# Neural-network predictions (not first-principles results)

crystal, space group, theory, D_calc [g/cm³]
NdCu₃O₆H₆Cl₃, No. 164, ML-r2SCAN+U, 4.0
Pt₃Cu₁₀In₉Mn₂, No. 65, ML-r2SCAN, 10